Approximate values from a learned model for possibly hypothetical materials (not calculations).

With ML-r2SCAN, we obtain for melt-quenched amorphous In0.65Ga0.25Sn0.1O1.55 (remark: a learned potential made the glass) an ε(0) of 15.1.

With ML-r²SCAN+rVV10, we obtain for CaFCl (Pnma) (remark: without LO-TO splitting) a highest-frequency Γ mode without LO–TO splitting of 376 cm⁻¹.

With ML-HSE06, we obtain for ZnAlF5 (C2/c) an estimated energy gap of 7.92 eV.

With ML-r²SCAN+rVV10, we obtain for melt-quenched amorphous Si0.69C0.26H0.05 (mass density 2.323 g cm⁻³) (remark: a learned potential made the glass) a formation energy of 0.27 eV per atom.